Surrogate-model predictions

surrogate HSE06 predicts that one I atom in place of a host C atom and a single S atom replacing C side by side in 4H-SiC has a E_B (neutral) of 0.57 eV.